| formula | space group | case | functional | remark | result |
|---|---|---|---|---|---|
| ZnGaSnAs3 | Cm, monoclinic | - | ML-r2SCAN | - | electronic permittivity by r2SCAN 13.0 |
| NbRh on Ge(110) | - | - | ML-r2SCAN | - | interface energy 0.34 J/m² |
| Pd2Pt5Sn | Pbam, orthorhombic | - | ML-r2SCAN | - | bulk modulus 220 GPa |
| SrCu2SiSe4 | I-42m, tetragonal | vacant Se site (Va_{Se}), at the chemical potential limit most favorable to the defect | ML-r2SCAN+rVV10 with HSE06 band edges | further charges may be stable | formation energy with Fermi level in mid gap 1.98 eV |
| RbNaPdF6 | P4/mmm, tetragonal | - | ML-r2SCAN | - | hole mass 6.7 m_e |
| Mg3Ir3P8 | F-43m, cubic | - | ML-r2SCAN | - | formation energy -0.53 eV/atom |
| BaMg2Sb2(10-11) [P-3m1] on top of tantalum hemicarbide (0001) [P-3m1] | - | - | ML-r2SCAN+rVV10 | this method failed a lab check | work of separation 1.98 J/m² |
| NbAu2(10-11) [P6/mmm] contact on aluminum nitride (0001)A [P63mc] | - | - | ML-r2SCAN+rVV10 with HSE06 band edges | this method failed a lab check | electron barrier 2.78 eV |